{"formula": "InCuSiS4", "sg": "#82", "xc": "ML-r²SCAN", "vibrational free energy (298 K) [meV/atom]": 0}
{"formula": "Hf2H10Tl2N2O4", "sg": "#15", "xc": "ML-r2SCAN+rVV10", "vibrational free energy (298 K) [meV/atom]": 150}
{"formula": "RhMoMn2F9", "sg": "#69", "xc": "ML-r2SCAN+U", "vibrational free energy (298 K) [meV/atom]": 11}
{"formula": "MgCsF3", "sg": "#194", "xc": "ML-r2SCAN+U+rVV10", "vibrational free energy (298 K) [meV/atom]": 2}
{"formula": "Sr2BAlO5", "sg": "Cmc21", "xc": "ML-r²SCAN", "vibrational free energy (298 K) [meV/atom]": 56}
{"formula": "CuLuTeS", "sg": "#156", "xc": "ML-r²SCAN", "vibrational free energy (298 K) [meV/atom]": -38}
{"formula": "CaPbO2", "sg": "P3m1", "xc": "ML-r2SCAN+rVV10", "vibrational free energy (298 K) [meV/atom]": 2}
{"formula": "Cd2Ag2PoSCl2", "sg": "P1", "xc": "ML-r2SCAN+rVV10", "vibrational free energy (298 K) [meV/atom]": -63}
{"formula": "K4ZnHg3Br12", "sg": "P21/c", "xc": "ML-r2SCAN+rVV10", "vibrational free energy (298 K) [meV/atom]": -78}
{"formula": "Sn3Ni7Ti4Hf3Ge4", "sg": "#2", "xc": "ML-r²SCAN", "vibrational free energy (298 K) [meV/atom]": -11}
{"formula": "Zn2Be3CaSb2As6", "sg": "#164", "xc": "ML-r²SCAN", "vibrational free energy (298 K) [meV/atom]": -13}
{"formula": "W4Pt3NiMg2Lu7O32", "sg": "#15", "xc": "ML-r2SCAN+U", "vibrational free energy (298 K) [meV/atom]": 39}